Learned estimates of DFT results for known or invented materials (not calculations)

- Tb2PtZn (space group P4/mmm): ML-r2SCAN+rVV10 shear modulus 38.0 GPa
- hexagonal MoTe₂ (0001) on Mg₂Sn (111): ML-r2SCAN+rVV10 (remark: this method failed a lab check) ideal work of separation 0.44 J m-2